Machine-learning estimates, not calculations

Task: estimate the surrogate r2SCAN+rVV10 result for Pm-3m PrHg(110) on R-3m Bi(01-12).
Answer: work of separation W_sep 1.4 J m-2